# Values estimated by a neural network for materials that may not exist (not calculations)

ML-r²SCAN+rVV10 run on monolayer PdS2 on Re(0001) finished: unrelaxed W_sep = 3.47 J/m2
ML-HSE run on Sr3B2S6 (space group No. 15), point defect F_S (remark: further charges may be stable) finished: donor level (1+/0) above Ev = 2.54 eV
ML-r²SCAN+rVV10 with HSE06 band edges run on rhombohedral AgAlO2(01-12) covered by KAuO2(010) finished: valence band offset of the film with respect to the substrate = 1.56 eV
ML-r²SCAN+rVV10 with HSE06 band edges run on monolayer arsenene on Ta(110) (remark: this method failed a lab check) finished: φBn = 0.96 eV
ML-r²SCAN run on BaGe4O9 (space group Pnc2) finished: estimated bandgap = 3.91 eV
ML-r²SCAN+rVV10 run on YMoSe3 (space group Pnma), neutral Se vacancy, Se-rich finished: defect formation energy = 3.18 eV
ML-HSE run on Pa2Sn4O9 (space group No. 87), (110)-oriented surface, from the bulk band edges finished: E_vac − E_VBM = 5.34 eV
ML-r²SCAN+U+rVV10 run on Fr2KPuBr6 (space group Fm-3m) finished: electron effective mass m* = 22.9 m_0
ML-r²SCAN with HSE06 band edges run on Mg2Si (dimagnesium silicide) (space group No. 225), point defect P_Si (remark: further charges may be stable) finished: donor level (1+/0) above Ev = 0.56 eV
ML-r²SCAN run on AlV3GaAs (space group No. 213) finished: free-carrier plasma frequency = 1.65 eV
ML-r²SCAN+rVV10 run on P4Pd2SeS7 (space group P-3m1) finished: estimated bandgap = 1.19 eV
ML-r²SCAN run on Sn2As (space group No. 164) finished: ρ(300 K) = 13.2 μΩ cm
ML-r²SCAN run on Nd5ScNb4Se4S8 (space group No. 8) finished: shear modulus = 51 GPa
ML-r²SCAN run on Co4Si7P (space group No. 215), point defect v_Si^×, Si-rich finished: defect formation energy = 1.28 eV
ML-HSE06 + spin-orbit coupling run on MgS0.9375Se0.0625/In0.3125Al0.6875P on GaAs(110) (remark: this method failed a lab check) finished: valence band offset of the first layer with respect to the second layer = -1.84 eV
ML-r²SCAN run on Zr2(CN2)N2 (space group No. 164), temperature: 300 finished: average lattice thermal conductivity κL at 300 K without isotope scattering (Boltzmann transport equation, r2SCAN) = 4.2 W m-1 K-1
ML-r²SCAN with HSE06 band edges run on film of Au3In on CdSe(10-10) (remark: this method failed a lab check) finished: φBn = 0.06 eV
ML-r²SCAN+rVV10 run on amorphous In43Zn38Sn14W5 oxide (remark: a learned potential made the glass) finished: energy of formation = -1.75 eV/atom
an ML model of the study of a defect (r²SCAN, against HSE06's band edges) run on Pb3TiO5 (space group No. 4), point defect H_i (remark: further charges may be stable) finished: E_form (mid-gap Fermi level, growth conditions favoring the defect) = 0.56 eV
ML-r²SCAN+rVV10 with HSE06 band edges run on SrMoO4(001) covered by AlP(110) finished: valence band offset of the film with respect to the substrate = 3.41 eV
ML-r²SCAN run on Co20Ni9Pd5Au6 (space group No. 66) finished: free-carrier plasma frequency = 4.73 eV
ML-r²SCAN+rVV10 run on Au2CuTaTe4 (space group No. 111) finished: average lattice thermal conductivity κL at 300 K without isotope scattering (Boltzmann transport equation, r2SCAN) = 2.65 W m-1 K-1
ML-HSE06 + spin-orbit coupling run on Ga0.875Al0.125Sb/AlSb0.5625As0.4375 heterostructure grown on GaP(001) (remark: this method failed a lab check) finished: valence band offset of the first layer with respect to the second layer = 0.86 eV
ML-r²SCAN run on a-Ta2O5–SiO2 (46 mol% Ta2O5, 54 mol% SiO2) (remark: a learned potential made the glass) finished: estimated electronic band gap taking tail states into account = 3.86 eV
ML-r²SCAN with HSE06 band edges run on Sr2SbScO6 (space group No. 14), point defect Sb_Sc, in the growth that favours it most (remark: further charges may be stable) finished: midgap formation energy = 0.39 eV
ML-HSE run on Rb2HfI4Br2 (space group No. 139) finished: estimated bandgap = 3.03 eV
ML-r²SCAN run on amorphous Co78Si11P11 alloy (remark: a learned potential made the glass; the modulus is about 15% above a fully relaxed glass's) finished: E = 168 GPa
ML-r²SCAN run on SrAm3V4O16 (space group No. 115) finished: E_form = -2.97 eV/atom
ML-r²SCAN run on YIn(BO3)2 (space group No. 148), (10-14)-oriented surface, from the bulk band edges finished: E_vac − E_VBM = 7.20 eV
ML-HSE06 + spin-orbit coupling run on In0.125Ga0.875As0.125Sb0.875/CdSe on InAs0.5625Sb0.4375(001) (remark: this method failed a lab check) finished: conduction band offset of the second layer with respect to the first layer = -0.24 eV
ML-r²SCAN+U run on Li2MoO3 (lithium molybdate(IV)) (space group No. 12) finished: electron effective mass m* = 3.8 m_0
ML-HSE run on KAl7Ge2F30 (space group No. 147) finished: estimated bandgap = 8.89 eV